Surrogate-model predictions

## CuAu-I ordered In0.5Ga0.5As [P-4m2], complex of Ni incorporated on the In sublattice and the Ni interstitial, ordered alloy
ML-HSE results
remark: shallow levels aren't counted
acceptor ionization energy (0/-): 0.38 eV

## rhombohedral AlLaO3, complex of P incorporated on the La sublattice and the vanadium interstitial
estimated HSE results
binding energy ((P_La-vanadium_i)^••• from P_La^•• + vanadium_i^•, > 0 is attractive): 1.65 eV

## InP [F-43m], Ni migration by the interstitial mechanism, zinc-blende, charge 0
ML-predicted HSE results
migration barrier: 0.73 eV

## monoclinic HfO2 [P21/c], Be on Hf's site next to Sn on Hf's site
surrogate HSE results
binding energy (Fermi energy at the conduction band edge, > 0 is attractive): -0.16 eV

## alpha-GaN, complex of Li incorporated on the Ga sublattice and the Na interstitial
estimated HSE results
binding energy ((Li_Ga-Na_i)^• from Li_Ga^× + Na_i^•, > 0 is attractive): 0.62 eV

## cubic diamond (C), complex of substitutional B and the Li interstitial
estimated HSE results
binding energy (Fermi energy at the conduction band edge, > 0 is attractive): 0.57 eV

## rutile GeO2 [P42/mnm], Cl on O's site next to interstitial Mn
ML-estimated HSE results
binding energy ((Cl_O-Mn_i)^••• from Cl_O^• + Mn_i^••, > 0 is attractive): -0.88 eV

## Si-I, complex of substitutional N and substitutional Pd
estimated HSE results
remark: shallow levels aren't counted
transition level ε(+/0) measured from the VBM: 0.42 eV

## sapphire (Al2O3), complex of Hf incorporated on the Al sublattice and Mn incorporated on the Al sublattice
ML-HSE results
binding energy ((Hf_Al-Mn_Al)^• from Hf_Al^• + Mn_Al^×, > 0 is attractive): 0.33 eV

## fluorite CeO2, complex of an O-site vacancy and the Cr interstitial
surrogate HSE results
binding energy ((V_O-Cr_i)^•• from V_O^• + Cr_i^•, > 0 is attractive): 0.92 eV

## zinc-blende GaP, complex of Fe incorporated on the Ga sublattice and Nb incorporated on the Ga sublattice
surrogate HSE results
remark: shallow levels aren't counted
transition level ε(2+/+) measured from the VBM: 0.18 eV

## La2O3 [P-3m1], Te migration by the vacancy mechanism, hexagonal, on O's site, paired with a vacancy of O, charge 0
ML-estimated HSE results
migration barrier: 3.18 eV